These calculated values have been blurred a little, so none is exact.

Approximate r2SCAN | Li_i at the Ge/Si(110) heterointerface (1.59×10¹⁴ atoms/cm²) | partitioning energy (bulk Ge minus bulk Si) | -0.08 eV
Density functional theory with approximate HSE06 puts the partition energy E_part (in In0.5Al0.5As − in InP) for the Te-for-As or Te-for-P substitution at the heterointerface of In0.5Al0.5As on (001)-oriented InP (1.43×10¹⁴ atoms/cm²) at about 0.14 eV.
We report the approximate HSE06 partitioning energy (bulk Ge minus bulk Si) for H_i at the Ge/Si(110) heterointerface (1.59×10¹⁴ atoms/cm²) as about -0.12 eV.
Within the approximate r2SCAN approximation, the partitioning energy (bulk Ge minus bulk Si) for substitutional Sn on Ge or Si sites at the Ge/Si(001) interface (1.69×10¹⁴ atoms/cm²) takes the value -0.18 eV.
The entry for Tl in place of Ge or Si at the interface of Ge on Si(110) (1.59×10¹⁴ per cm²) records the approximate r2SCAN partitioning energy (bulk Ge minus bulk Si) as about -0.29 eV.
If you need the partition energy E_part (in In0.5Al0.5As − in In0.5Ga0.5As) for Sc in place of Al, Ga or In at the interface of In0.5Al0.5As on In0.5Ga0.5As(001) (1.44×10¹⁴ per cm²), approximate HSE06 gives 0.01 eV.
The partition energy E_part (in In0.5Al0.5P − in In0.5Ga0.5P) that approximate HSE06 assigns to Zn in place of Al, Ga or In at the interface of In0.5Al0.5P on In0.5Ga0.5P(001) (1.55×10¹⁴ per cm²) is 0.2 eV.
For thallium occupying germanium or silicon sites at the interface of silicon grown on (001)-oriented Si0.75Ge0.25 (1.66×10¹⁴ atoms/cm²) (remark: the alloy is an ordered stand-in), we find the approximate r2SCAN partitioning energy (bulk Si minus bulk Si0.75Ge0.25) to be about 0.1 eV.
Result for C replacing N at the interface between Al0.25Ga0.75N and the GaN(0001) substrate (2.85×10¹⁴ atoms/cm²), approximate HSE06 level, partition energy E_part (in Al0.25Ga0.75N − in GaN): about 0.37 eV.
As for B in place of Ge or Si at the interface of Ge on Si0.25Ge0.75(001) (1.59×10¹⁴ per cm²) (remark: the alloy is an ordered stand-in), the partitioning energy (bulk Ge minus bulk Si0.25Ge0.75) with approximate r2SCAN comes out at about -0.1 eV.
Result for substitutional Sb on Ge or Si sites at the Ge/Si(001) interface (1.69×10¹⁴ atoms/cm²), approximate HSE06 level, partitioning energy (bulk Ge minus bulk Si): 0.12 eV.
According to approximate r2SCAN, the partitioning energy (bulk Ge minus bulk Si) for Cl as an interstitial at the interface of Ge on Si(111) (1.95×10¹⁴ per cm²) (remark: another sort of site lies lower) equals about -0.2 eV.
Within approximate r2SCAN, the partition energy E_part (in In0.25Ga0.75As − in GaAs) for Te in place of As at the interface of In0.25Ga0.75As on GaAs(001) (1.56×10¹⁴ per cm²) comes to -0.11 eV.
The table lists the approximate HSE06 relative solute energy in bulk Si0.5Ge0.5 (solute in bulk Si taken as zero) for Br as an interstitial at the interface of Si0.5Ge0.5 on Si(110) (1.19×10¹⁴ per cm²) (remark: another sort of site lies lower; the alloy is an ordered stand-in) as about -0.23 eV.
